Rough figures, taken from calculations and perturbed at random

approximate r2SCAN run on bcc Mo, Ag_Mo–V_Mo pair finished: energy barrier for diffusion (excluding formation) (in all three dimensions) = 1.2 eV
approximate r2SCAN run on LiTaO3 (R3c), C(O) diffusing via V(O) carrying total charge 0, rhombohedral (remark: The lowest form's or the saddle's largest moves, in the smaller cell and then in HSE06, add up to over 0.8 Å, so HSE06's value is less sure) finished: migration enthalpy (within the (0 0 1) plane) = 2.32 eV
approximate r2SCAN run on GeO2, interstitial Mo in charge state +2, rutile, unpaired electrons: 2 finished: migration barrier (along [0 0 1]) = 1.54 eV
approximate r2SCAN run on TaC (Fm-3m), Mo_Ta-V_Ta pair, rock-salt (remark: The lowest form has the vacancy as far from the guest as the definition allows, so they may repel, and be kept together only by the definition) finished: migration barrier (in all three dimensions) = 4.8 eV
approximate r2SCAN run on Cu2O (Pn-3m), Mg on interstitial sites with charge +2, cuprite (remark: The lowest form's or the saddle's largest moves, in the smaller cell and then in HSE06, add up to over 0.8 Å, so HSE06's value is less sure) finished: migration barrier (in all three dimensions) = 0.54 eV
approximate r2SCAN run on zinc-blende InP, Mo in interstitial configuration, q = +1, unpaired electrons: 5 (remark: The test that the top is a first-order saddle didn't settle) finished: energy barrier for diffusion (excluding formation) (in all three dimensions) = 1.15 eV
approximate HSE06 run on GaN (P63mc), Cl_i [-1], wurtzite finished: migration barrier (within the (0 0 1) plane) = 0.98 eV
approximate r2SCAN run on GaAs, Mo interstitial in the 0 charge state, zinc-blende (remark: If the spin changes on the way, to 4 unpaired electrons, the barrier in r2SCAN could be as low as 1.26 eV; If the spin changes on the way, to 4 unpaired electrons, the barrier in HSE06 could be as low as 1.27 eV; If the spin changes on the way, to 2 unpaired electrons, the barrier in r2SCAN in the smaller cell could be as low as 1.69 eV) finished: migration barrier (in all three dimensions) = 1.91 eV